compound, space group, case, functional, result
BeSiN2 (beryllium silicon nitride), I-42d, -, ML-r²SCAN, largest longitudinal open-circuit electric field per unit uniaxial stress 1 mV m/N
intermetallic Nb6Fe3Sn, P3m1, "neutral V_Fe center, Fe-rich regime", ML-r²SCAN, energy of formation with atoms fixed at their unrelaxed positions 1.76 eV